Rough figures, taken from calculations and perturbed at random

SnO (P4/nmm), Ta migration by the interstitial mechanism, tetragonal, charge +3 | approximate HSE06 (remark: r2SCAN's barrier changed by +0.70 eV from the smaller supercell to the larger, so it may not be converged in the cell's size) | migration barrier (within the (0 0 1) plane) 2.17 eV
Ta (Im-3m), Ge on the Ta site paired with a Ta vacancy, bcc | approximate r2SCAN | energy barrier for diffusion (excluding formation) (in all three dimensions) 0.56 eV
wurtzite GaN, Ni in interstitial configuration [+2], unpaired electrons: 2 | approximate r2SCAN | long-range migration barrier (within the (0 0 1) plane) 1.32 eV
GeO2, +1 state of diffusing H interstitials, rutile | approximate HSE06 | migration barrier (along [0 0 1]) 0.54 eV
SiC, O_Si–V_Si pair in charge state -2, 3C, unpaired electrons: 2 | approximate HSE06 (remark: If the spin changes on the way, to 0 unpaired electrons, the barrier in r2SCAN could be as low as 6.79 eV; If the spin changes on the way, to 0 unpaired electrons, the barrier in HSE06 could be as low as 6.85 eV; In r2SCAN, in the smaller cell, this record's own spin lies at only 7.41 eV at the highest saddle of the path with 0 unpaired electrons) | kinetic barrier to long-range diffusion (in all three dimensions) 8.65 eV
MoS2, interstitially diffusing Mg, q = +2, bulk 2H | approximate HSE06 | long-range migration barrier (within the (0 0 1) plane) 1.83 eV
BeO, +1 state of the interstitial Ga atom, wurtzite | approximate r2SCAN | migration energy (within the (0 0 1) plane) 1.45 eV
In2O3 (Ia-3), Li migration by the interstitial mechanism, bixbyite, charge +1 | approximate HSE06 | hopping barrier for long-range diffusion (in all three dimensions) 0.63 eV
C54 TiSi2, interstitial B | approximate r2SCAN | rate-limiting migration barrier (along [1 1 0]) 2.06 eV
ZnSe, Cu on Zn moving with a neighbouring V_Zn, q = -3, zinc-blende | approximate HSE06 (remark: The guest and the vacancy have formal charges of one sign, so they may repel, and be kept together only by the definition) | kinetic barrier to long-range diffusion (in all three dimensions) 1.26 eV
HfZrO4, C on interstitial sites with charge +4, ordered ferroelectric | approximate r2SCAN | migration enthalpy (along [1 0 0]) 0.83 eV
InGaAs2, mobile interstitial Ru in charge state +2, ordered zinc-blende | approximate r2SCAN (remark: At the highest saddle the closed shell isn't the lowest electronic state; If the spin changes on the way, to 2 unpaired electrons, the barrier in r2SCAN could be as low as 0.74 eV; If the spin changes on the way, to 2 unpaired electrons, the barrier in HSE06 could be as low as 0.81 eV) | migration energy (within the (0 0 1) plane) 1.19 eV
HfSiO4, interstitial Zr atom in charge state +4, zircon-type | approximate r2SCAN | activation energy for migration (along [0 0 1]) 0.8 eV
W, Mg_W-V_W pair, bcc | approximate r2SCAN | migration barrier (in all three dimensions) 0.94 eV
β-Ga2O3, diffusing Al interstitials in charge state +3 | approximate r2SCAN | activation energy for migration (along [0 0 1]) 0.25 eV